Estimates for ideal, clean interfaces

ML-r2SCAN+rVV10 predicts that the TaN(10-11) (P-62m)/TlAlF4(001) (P4/mmm) interface (remark: this method failed a lab check: work of separation) has a work of separation of 0.5 J/m².
ML-r2SCAN+rVV10 predicts that the NdPt2(100) (Fd-3m)/Ru5Si3(110) (Pbam) interface has a work of separation of 3.7 J/m².
ML-r2SCAN+rVV10 predicts that the ZrS(001) (P4/nmm)/Co2FeAl(100) (Fm-3m) interface has a work of separation of 2.08 J/m².
ML-r2SCAN+rVV10 predicts that the Mg(0001) (P63/mmc)/PrAlO3(01-12) (R-3c) interface (remark: this method failed a lab check: work of separation) has a work of separation of 0.99 J/m².
ML-r2SCAN+rVV10 predicts that the Ho(0001) (P63/mmc)/In(110) (I4/mmm) interface has a work of separation of 2.32 J/m².
ML-r2SCAN+rVV10 gives the HfO2(100) (P42/nmc)/SiO2(100) (P41212) interface a work of separation of 3.04 J/m².
ML-r2SCAN+rVV10 gives the Hf(0001) (P63/mmc)/ZnGa2Se4(100) (I-4) interface (remark: this method failed a lab check: work of separation) a work of separation of 2.13 J/m².
ML-r2SCAN+rVV10 predicts that Rh(001) on RhSi(110) (FeSi structure) (remark: this method has passed no lab check, and failed one on pairs that react) has a work of separation of 4.35 J/m².
ML-r2SCAN+rVV10 predicts that the Co2MnSi(111) (Fm-3m)/Ti5Se4(100) (I4/m) interface has a work of separation of 2.41 J/m².
ML-r2SCAN+rVV10 gives the Os(10-10) (P63/mmc)/Co2AlSi2(0001) (P-3m1) interface a work of separation of 4.36 J/m².
ML-r2SCAN+rVV10 gives the Mo5Ge3(101) (I4/mcm)/Nb(110) (Im-3m) interface a work of separation of 4.32 J/m².
ML-r2SCAN+rVV10 predicts that Pca21 HfO2(100) on Pcca BiGaO3(100) has a work of separation of 2.06 J/m².